Rough figures, taken from calculations and perturbed at random

S substituting for Ge as a nearest neighbour of the N_Ge substitutional defect in diamond-cubic Ge (Fd-3m) was studied in approximate HSE06, where its binding energy (positive if they attract) (N_Ge(0) + S_Ge(+1) → N_Ge–S_Ge(+1)) equals 1.99 eV.
The +2 state of the S_Se–V_Se complex in zinc-blende ZnSe was studied in approximate HSE06, where its migration barrier (in all three dimensions) equals 1.73 eV.
One O atom in an interstitial position as a nearest neighbour of one Ge atom in place of a host Al atom in α-Al2O3 was studied in approximate HSE06, where its position of the +1/-1 level above the VBM equals 3.7 eV.
Within approximate r2SCAN, N_S + V_S complex, q = -1 in bulk 2H-MoS2 (unpaired electrons: 2) is found to have a hopping barrier for long-range diffusion (within the (0 0 1) plane) of 2.67 eV.
Mg replacing a Ga atom paired with a Si_Ga substitution in beta-Ga2O3 was studied in approximate HSE06, where its binding energy with the Fermi level at mid-gap equals 0.92 eV.
Sn_Zn with a neighbouring V_Zn with charge 0 in wurtzite ZnO was studied in approximate r2SCAN, where its kinetic barrier to long-range diffusion (within the (0 0 1) plane) equals 1.24 eV.
Substitutional tungsten on the hafnium sublattice beside a N_O substitution in HfZrO4 (Pc) (an ordered alloy) was studied in approximate HSE06 (remark: a level of N_O–W_Hf may be missing), where its binding energy (positive if they attract) (N_O(+1) + W_Hf(+2) → N_O–W_Hf(+3)) equals 0.88 eV.
Within approximate HSE06, a Sn_Hf substitution beside lanthanum at a hafnium site in monoclinic HfO2 is found to have a ε(-1/-3) − E_V of 4.78 eV.
The N-on-O substitution directly beside a vacant O site in hexagonal La2O3 was studied in approximate HSE06 (remark: the host may rearrange around N_O–v_O(+8); N_O–v_O(+8) may not be converged; the host may rearrange around N_O(+7); N_O(+7) may not be converged; a level of N_O–v_O may be missing), where its binding energy evaluated at the host's own trapped hole's level equals -1.47 eV.
La interstitial in the +3 charge state in wurtzite GaN was studied in approximate r2SCAN (remark: In r2SCAN a form with the displaced host atom further from the guest, or the host further rearranged, lies up to 0.8 eV below the lowest compact form), where its migration barrier (within the (0 0 1) plane) equals 1.03 eV.
A complex of the Be vacancy and an O vacancy in wurtzite BeO was studied in approximate HSE06, where its transition level above valence band (+1/0) equals 1.73 eV.
Within approximate HSE06, S at a site normally held by N immediately neighbouring Mg at a site normally held by Al in wurtzite AlN is found to have a pair binding energy for a Fermi level at the conduction band's bottom of 0.13 eV.
The nearest-neighbour pair of the F-on-O substitution and a vacancy on the O sublattice in monoclinic ZrO2 was studied in approximate HSE06, where its charge-conserving binding energy for F_O(0) + v_O(-1) → F_O–v_O(-1) equals 0.08 eV.
The nearest-neighbour pair of interstitial C and Sn on the Si sublattice in silicon was studied in approximate HSE06, where its 0/-1 charge-state transition energy above the VBM equals 1.49 eV.
A nearest-neighbor pair of molybdenum in place of one indium atom and carbon replacing an oxygen atom in bixbyite In2O3 was studied in approximate HSE06 (remark: C_O–Mo_In(+6) has rearranged away from the named sites; C_O–Mo_In(+6) may not be converged; the host may rearrange around C_O–Mo_In(+6); the host may rearrange around C_O(+4); a level of C_O–Mo_In may be missing), where its pair binding energy (C_O(+4) + Mo_In(+2) → C_O–Mo_In(+6)) equals -2.59 eV.
Ge substituting Ti and migrating via a Ti vacancy, q = -4 in rutile TiO2 was studied in approximate r2SCAN, where its migration enthalpy (along [0 0 1]) equals 1.58 eV.
P on the Si sublattice immediately neighbouring B on the Si sublattice in orthorhombic Si2N2O was studied in approximate HSE06 (remark: some electrons of B_Si–P_Si(-4) may be the host's own; B_Si–P_Si(-4) may not be converged; the host may rearrange around B_Si–P_Si(-4); some electrons of P_Si(-3) may be the host's own), where its binding energy (Fermi level at the conduction band's bottom) equals -1.6 eV.
A single F atom replacing C paired with Si on the C sublattice at nearest-neighbour distance in 4H-SiC was studied in approximate HSE06, where its binding energy with pair and constituents neutral equals 1.9 eV.
Within approximate HSE06, the 1NN complex of a single Si vacancy with the O interstitial in beta-Si3N4 (P63/m) (remark: v_Si–O_i(-1) can rearrange into a lower defect; v_Si–O_i can rearrange into a lower defect; v_Si can rearrange into a lower defect) is found to have an energy released by the reaction v_Si(-1) + O_i(0) → v_Si–O_i(-1) of 2.53 eV.
The H interstitial and N at a site normally held by O on neighbouring sites in α-quartz SiO2 was studied in approximate HSE06, where its charge-neutral pair binding energy equals 5.31 eV.
Within approximate HSE06, N on Se's site next to Ta on W's site in bulk 2H-WSe2 is found to have an association energy for N_Se(0) + Ta_W(-1) + h⁺ → N_Se–Ta_W(0) of 0.43 eV.
A nearest-neighbor pair of a missing Ga atom and a S_P substitution in zinc-blende GaP was studied in approximate HSE06 (remark: v_Ga can rearrange into a lower defect), where its defect-pair binding energy for S_P(+1) + v_Ga(-2) → S_P–v_Ga(-1) equals 1.61 eV.
One Al atom in place of a host Si atom in the first coordination shell of H at an interstitial site in zircon-type HfSiO4 was studied in approximate HSE06, where its defect-pair binding energy for Al_Si(-1) + H_i(+1) → Al_Si–H_i(0) equals 1.32 eV.
Within approximate r2SCAN, migration of interstitial boron in Cu2O (Pn-3m) (cuprite, charge +1) (remark: The r2SCAN search in the smaller supercell gave a path whose top lies 0.4 eV above this path's highest saddle in that same cell; At the lowest form or the saddle a carrier is only weakly bound, and spreads over much of the supercell; The lowest form's or the saddle's largest moves, in the smaller cell and then in HSE06, add up to over 0.8 Å, so HSE06's value is less sure) is found to have a diffusion barrier (in all three dimensions) of 1.58 eV.
Diffusing Na interstitials, q = +1 in Sc2O3 (bixbyite) was studied in approximate r2SCAN, where its hopping barrier for long-range diffusion (in all three dimensions) equals 1.5 eV.
Be migration by the interstitial mechanism in SnO2 (P42/mnm) (rutile, charge +2) was studied in approximate r2SCAN, where its diffusion barrier (along [0 0 1]) equals 0.48 eV.
A Ge_C substitution paired with a H interstitial in diamond (C) was studied in approximate HSE06 (remark: Ge_C–H_i(0) is lower with its parts further apart), where its stabilization energy of the pair in Ge_C(0) + H_i(0) → Ge_C–H_i(0) equals -0.27 eV.